Approximate values: calculated results with some random noise added.

Entry for C on O's site next to Zr on Si's site in α-quartz SiO2 (P3221): approximate HSE06 association energy for neutral pair from neutral constituents (isolated defects minus complex) = about -0.5 eV.
Evaluating the upper limit on E$_{mig}$ for 3D diffusion for As$_{\mathrm{i}}$ diffusion in HfSiO$_{4}$ (I4$_{1}$/amd, No. 141, zircon-type, -1 charge state) with approximate r2SCAN gives about 1.17 eV.
For a system consisting of an amorphous Ti$_{0.50}$(Si,Ge)0.50 contact on Si$_{0.5}$Ge$_{0.5}$ (sample 4) with C at interstitial site 3 of the film (neighbours: 1 Ti, 2 Ge), the approximate r²SCAN (VASP, relaxed, k points: 4) ΔE$_{seg}$ (bulk reference) is -1.2 eV.
Property: ε(+/0) − E$_{v}$; system: a complex of an interstitial Li atom and C at the Si position in alpha-quartz SiO$_{2}$ (remark: C_Si–Li_i can rearrange into a lower defect); approximate PBE0 value: 6.39 eV.
Property: energy to transfer the dopant from the GaAs interior to the interface; system: substitutional Fe on the Ga or In site at the In$_{0.25}$Ga$_{0.75}$As/GaAs(001) heterointerface (sheet concentration of 1.56×10¹⁴ atoms/cm²); approximate HSE06 value: -0.13 eV.
At the approximate r2SCAN level, the barrier height for holes going from Si$_{0.5}$Ge$_{0.5}$ to Si for the heterojunction formed by Si$_{0.5}$Ge$_{0.5}$ on (111)-oriented Si (remark: the alloy is an ordered stand-in) is about 0.21 eV.
Note on I-42d ZnSnSb2(110) on Pmc21 ScAlN2(100) [wurtzite (11-20)]: barrier height for holes going from ZnSnSb$_{2}$ to ScAlN$_{2}$ with approximate r²SCAN+rVV10 with HSE06 band edges is 1.9 eV.
The entry for a tetragonal Hf$_{5}$Te$_{4}$(110)/AlB2-type ThNi$_{2}$(10$\bar{1}$1) stack records the approximate r²SCAN+rVV10 work of separation as 1.8 J/m2.
For a complex of Zr at the Hf position and Ta at the Hf position in polar orthorhombic HfO$_{2}$ (Pca2$_{1}$, No. 29), the ε(+/0) − E$_{v}$ at the approximate r2SCAN level of theory is 4.37 eV.
Entry for V$_{\mathrm{O}}$-mediated Cl$_{\mathrm{O}}$ diffusion in La$_{2}$O$_{3}$ (P$\bar{3}$m1, No. 164, hexagonal, +1 charge state) (remark: If the spin changes on the way, to 2 unpaired electrons, the barrier in r2SCAN could be as low as 2.40 eV; If the spin changes on the way, to 2 unpaired electrons, the barrier in HSE06 could be as low as 2.57 eV): approximate r2SCAN peak energy of the highest guest-atom jump = 2.35 eV.
In approximate r²SCAN (Ansatz, mesh ang: 45), the E$_{seg}$ per defect associated with the O-doped Co Σ27(115) grain boundary (interstitial site 1) is -1.2 eV.
The approximate r2SCAN impurity-vacancy binding energy (positive for attraction) for V$_{\mathrm{Pt}}$-mediated Pd$_{\mathrm{Pt}}$ diffusion in Pt (Fm$\bar{3}$m, No. 225, fcc) is 0.1 eV.
